Surrogate-model predictions

The v_O–La_Y complex in cubic yttria in Ia-3, #206 was studied in estimated HSE06 (remark: shallow levels aren't counted), where its transition level above valence band (+2/+1) equals 3.06 eV. Within ML-estimated HSE06, Zn on B's site next to a vacancy of N in c-BN is found to have a binding energy (positive if they attract) (Zn_B(-1) + v_N(0) → Zn_B–v_N(-1)) of 2.82 eV. Hf on B's site next to interstitial H in cubic BAs in F-43m was studied in ML-predicted HSE06, where its binding energy (positive if they attract) (Hf_B(+1) + H_i(0) → Hf_B–H_i(+1)) equals 0.41 eV. Within estimated HSE06, the K_i–Ag_Ge complex in diamond-cubic germanium is found to have a binding energy (positive if they attract) (Ag_Ge(-1) + K_i(+1) → Ag_Ge–K_i(0)) of 0.63 eV. Migration of the hafnium interstitial in zinc-blende gallium phosphide (charge state +2) was studied in ML-estimated r²SCAN, where its migration barrier equals 1.69 eV. The Ga_Sn–Ca_Sn complex in rutile tin dioxide in P42/mnm, #136 was studied in ML-predicted HSE06, where its binding energy (positive if they attract) (between neutral defects) equals 1.13 eV. Within ML-estimated HSE06, the Mn_i–C_O complex in HZO in Pc, #7 (ordered alloy) (remark: shallow levels aren't counted) is found to have a transition level above valence band (+5/+3) of 2.4 eV. The Ti_Mo–Be_Mo complex in 2H-molybdenum disulphide in P63/mmc, #194 was studied in estimated HSE06, where its binding energy (positive if they attract) (Be_Mo(-2) + Ti_Mo(-1) → Be_Mo–Ti_Mo(-3)) equals -0.34 eV.